Q: What does ML-r2SCAN+rVV10 give for tetragonal BaLa2S4 (space group I-42d)?
A: The mh* is 1.31 m_e.

Task: estimate the ML-r2SCAN+rVV10 result for Ga3AsTeS2 (space group Cm).
Answer: mh* 0.51 m_e